Surrogate-model predictions

[estimated r2SCAN+rVV10] Ta5Si3(110) on Rh(100): interface separation energy = 5.67 J/m²
[estimated r2SCAN+rVV10] Cmcm ScGe(001) on I-42d AgGaS2(110) (remark: this method failed a lab check: work of separation): interface separation energy = 1.52 J/m²
[estimated r2SCAN+rVV10] Rh(110) on Zn2V2O7(021) (remark: this method failed a lab check: work of separation): interface separation energy = 1.64 J/m²
[estimated r2SCAN+rVV10] Pm-3m TmMg(100) on C2/c SrGeO3(11-1) (remark: this method failed a lab check: work of separation): interface separation energy = 1.95 J/m²
[estimated r2SCAN+rVV10] PtSn(10-11) on Pt2Ge(10-10): interface separation energy = 2.74 J/m²
[estimated r2SCAN+rVV10] Fm-3m Pt(110) on Pnma Cr3C2(001): interface separation energy = 4.99 J/m²
[estimated r2SCAN+rVV10] Pnma IrSi(011) on I4/mmm SrO2(001) (remark: this method failed a lab check: work of separation): interface separation energy = 2.54 J/m²
[estimated r2SCAN+rVV10] MgSc2S4(100) on SiS2(110): interface separation energy = 0.15 J/m²
[estimated r2SCAN+rVV10] ZnGeAs2(101) on BaZnF4(010): interface separation energy = 0.35 J/m²
[estimated r2SCAN+rVV10] TbHg(100) on Ti2C(100): interface separation energy = 2.5 J/m²
[estimated r2SCAN+rVV10] CoSi2(110) on Nb5Ge3(101): interface separation energy = 3.84 J/m²
[estimated r2SCAN+rVV10] Fm-3m LaMg3(100) on Pnna GeAsSe(001) (remark: this method failed a lab check: work of separation): interface separation energy = 1.96 J/m²
[estimated r2SCAN+rVV10] KAuO2(010) on AlAs(110): interface separation energy = 0.36 J/m²
[estimated r2SCAN+rVV10] TiSi(001) on GeSb2Te4(0001) (remark: this method failed a lab check: work of separation): interface separation energy = 0.89 J/m²
[estimated r2SCAN+rVV10] TaGe2(10-11) on HfH2(112): interface separation energy = 2.59 J/m²
[estimated r2SCAN+rVV10] PrPt2(110) on cubic ZnS(110) (remark: this method failed a lab check: work of separation): interface separation energy = 1.56 J/m²
[estimated r2SCAN+rVV10] Pm-3m TbZn(110) on Fd-3m Ti2C(110): interface separation energy = 3.31 J/m²
[estimated r2SCAN+rVV10] Ti3Ge(110) on ZnSnF6(01-12) (remark: this method failed a lab check: work of separation): interface separation energy = 2.32 J/m²
[estimated r2SCAN+rVV10] ZrGe(010) on Sr4P2O(110) (remark: this method failed a lab check: work of separation): interface separation energy = 1.49 J/m²
[estimated r2SCAN+rVV10] Cu2SnTe3(101) on CaMoO4(112) (remark: this method failed a lab check: work of separation): interface separation energy = 0.45 J/m²
[estimated r2SCAN+rVV10] Mo3Si(110) on CrO2(100): interface separation energy = 3.13 J/m²
[estimated r2SCAN+rVV10] Pm-3m TmAu(100) on P4/nmm BaHBr(001) (remark: this method failed a lab check: work of separation): interface separation energy = 0.62 J/m²
[estimated r2SCAN+rVV10] P6/mmm YGa2(10-11) on I-42d MgSiAs2(110) (remark: this method failed a lab check: work of separation): interface separation energy = 1.4 J/m²
[estimated r2SCAN+rVV10] tetragonal YSi2(103) on NaCl(100) (remark: this method failed a lab check: work of separation): interface separation energy = 0.31 J/m²